Estimates for ideal, clean interfaces

crystal  theory  remark  result
R$\bar{3}$m bismuth(01$\bar{1}$2) grown on P4$_2$/mnm nickel fluoride (100)  ML-r2SCAN+rVV10  this method failed a lab check: work of separation  separation work 0.35 J m⁻²
P4/mmm titanium aluminide (101) grown on Fm$\bar{3}$m calcium selenide (100)  ML-r2SCAN+rVV10  this method failed a lab check: work of separation  separation work 0.89 J m⁻²
I4/mcm Zr2Ni(110) on F-43m TmNiSb(100)  ML-r2SCAN+rVV10  this method failed a lab check: work of separation  separation work 3.09 J m⁻²
beryllium(0001) deposited on titanium dioxide (110) (rutile type)  ML-r2SCAN+rVV10  this method failed a lab check: a work of adhesion's change between two substrates  ideal work of separation (W$_{sep}$) 1.71 J m⁻²